Surrogate-model predictions

Compound & Method & Ideal work of separation [J/m²] \\
\hline
cubic V3Sb (110)/orthorhombic MoP2 (111) & ML-estimated r2SCAN+rVV10 & 4.85 \\